Machine-learning estimates, not calculations

ML-estimated hybrid DFT (HSE06) predicts that Fe on Hf's site next to In on Hf's site in HfO2 [Pca21] (remark: shallow levels aren't counted) has a transition level ε(+/2+) measured from the VBM of 0.29 eV. surrogate hybrid DFT (HSE06) gives lithium replacing yttrium paired with strontium replacing yttrium in cubic yttria [Ia$\bar{3}$, no. 206] (remark: shallow levels aren't counted) a transition level ε(0/+) measured from the VBM of 0.68 eV. ML-predicted hybrid DFT (HSE06) predicts that C on B's site next to Mg on B's site in BN [F-43m] (remark: shallow levels aren't counted) has a transition level ε(2-/0) measured from the VBM of 5.55 eV. estimated hybrid DFT (HSE06) gives zinc replacing aluminum paired with interstitial manganese in 2H-aluminum nitride (remark: shallow levels aren't counted) a transition level ε(-/0) measured from the VBM of 3.97 eV. estimated hybrid DFT (HSE06) gives magnesium replacing gallium paired with tungsten replacing gallium in zinc-blende gallium(III) arsenide [F$\bar{4}$3m, no. 216] (remark: shallow levels aren't counted) a transition level ε(0/+) measured from the VBM of 0.66 eV. ML-estimated hybrid DFT (HSE06) predicts that magnesium replacing aluminum paired with manganese replacing aluminum in theta-aluminum oxide [C2/m, no. 12] (remark: shallow levels aren't counted) has a transition level ε(0/+) measured from the VBM of 1.07 eV. surrogate hybrid DFT (HSE06) predicts that a native carbon interstitial paired with interstitial sodium in 4H-silicon carbide (remark: shallow levels aren't counted) has a transition level ε(2+/3+) measured from the VBM of 0.32 eV. surrogate hybrid DFT (HSE06) gives barium replacing aluminum paired with lithium replacing aluminum in zinc-blende aluminum arsenide (remark: shallow levels aren't counted) a transition level ε(2-/-) measured from the VBM of 1.09 eV. ML-estimated hybrid DFT (HSE06) predicts that Be on Zr's site next to W on Zr's site in monoclinic ZrO2 [P21/c] (remark: shallow levels aren't counted) has a transition level ε(2+/3+) measured from the VBM of 0.44 eV. ML-predicted hybrid DFT (HSE06) predicts that boron replacing indium paired with tungsten replacing indium in InGaZnO$_{4}$ (IGZO) [P2/m, no. 10] (an ordered alloy) (remark: shallow levels aren't counted) has a transition level ε(+/2+) measured from the VBM of 2.75 eV. ML-hybrid DFT (HSE06) gives carbon replacing nitrogen paired with calcium replacing gallium in wurtzite gallium(III) nitride [P6$_{3}$mc, no. 186] (remark: shallow levels aren't counted) a transition level ε(2-/-) measured from the VBM of 2.37 eV. surrogate hybrid DFT (HSE06) gives As on O's site next to interstitial H in Si2N2O [Cmc21] (remark: shallow levels aren't counted) a transition level ε(2-/0) measured from the VBM of 5.13 eV. ML-hybrid DFT (HSE06) gives iron replacing silicon paired with zirconium replacing silicon in low quartz (silicon dioxide) (remark: shallow levels aren't counted) a transition level ε(0/+) measured from the VBM of 0.97 eV. ML-predicted hybrid DFT (HSE06) predicts that boron replacing titanium paired with calcium replacing titanium in antiferrodistortive STO (remark: shallow levels aren't counted) has a transition level ε(-/0) measured from the VBM of 0.69 eV. surrogate hybrid DFT (HSE06) gives carbon replacing lanthanum paired with interstitial nitrogen in A-lanthana (remark: shallow levels aren't counted) a transition level ε(2-/0) measured from the VBM of 4.01 eV. ML-hybrid DFT (HSE06) predicts that phosphorus replacing oxygen paired with tantalum replacing zirconium in ordered Hf$_{0.5}$Zr$_{0.5}$O$_{2}$ [Pc, no. 7] (an ordered alloy) (remark: shallow levels aren't counted) has a transition level ε(-/0) measured from the VBM of 4.88 eV.